Machine-learning estimates, not calculations

hafnon, HfSiO4, O on the Si sublattice and Te at a site normally held by O on neighbouring sites by ML-HSE06 → energy released by the reaction O_Si(+1) + Te_O(+1) → O_Si–Te_O(+2) 3.56 eV
wurtzite AlN (space group P63mc), single B atom replacing Al immediately neighbouring the In_Al substitutional defect by ML-HSE06 → defect-pair binding energy for B_Al(0) + In_Al(0) + 2 e⁻ → B_Al–In_Al(-2) 0.22 eV
wurtzite GaN, S on N's site next to interstitial Cl by ML-estimated HSE06 → binding energy associated with S_N(+1) + Cl_i(-1) → S_N–Cl_i(0) 0.58 eV
HfZrO4 (space group Pc), complex of gallium at a hafnium site and antimony replacing a hafnium atom, an ordered alloy by ML-predicted HSE06 → fixed-charge binding energy (q = 0) 0.36 eV
monoclinic HfO2 (space group P21/c), Al atom occupying a Hf site paired with a missing Hf atom by ML-HSE06 → binding energy of the -3 complex 0.76 eV
4H-SiC, Li on Si's site next to interstitial C by ML-HSE06 → binding energy (positive if they attract) (Li_Si(-1) + C_i(+2) → Li_Si–C_i(+1)) 4.24 eV
zinc-blende ZnS (space group F-43m), In_Zn-Ti_Zn pair by estimated HSE06 → complex binding energy, In_Zn(+1) + Ti_Zn(+2) → In_Zn–Ti_Zn(+3) -0.75 eV
wurtzite ZnO, 1NN complex of a single P atom replacing O with Mg at a site normally held by Zn by ML-predicted HSE06 → energy released by the reaction Mg_Zn(0) + P_O(+1) → Mg_Zn–P_O(+1) -0.24 eV
β-Ga2O3 (space group C2/m), Hf at a Ga site next to Si substituting for Ga by ML-HSE06 → binding energy of the pair in charge state +2 -0.28 eV
zinc-blende SiGe, N on Si's site next to O on Ge's site, an ordered alloy by estimated HSE06 → Fermi-level-dependent binding energy at the conduction band's bottom 1.69 eV
α-quartz SiO2, Si vacancy next to a Na_i interstitial by ML-estimated HSE06 → stabilization energy of the pair in v_Si(0) + Na_i(+1) → v_Si–Na_i(+1) 0.27 eV
theta-Al2O3, complex of a C_O substitution and a vacant oxygen site by ML-predicted HSE06 → association energy for C_O(+4) + v_O(+2) → C_O–v_O(+6) -3.01 eV